## Mn8RuS8 (Fm-3m), neutral Mn vacancy, Mn-rich
ML-r2SCAN results
formation energy of the unrelaxed defect: 1.14 eV

## orthorhombic La16Mg6MnNi2Pt3 (Cmcm, No. 63)
ML-r2SCAN results
maximum plasma energy ħω_p: 1.98 eV

## tetragonal Ta3B2(110) deposited on hexagonal WC(11-20), coincidence cell 4
ML-r2SCAN+rVV10 results
Φ(film) − Φ(substrate): 0.16 eV

## trigonal RhI3 (P-31m, No. 162)
ML-r2SCAN+rVV10 results
F_vib(50 K): 20.1 meV atom⁻¹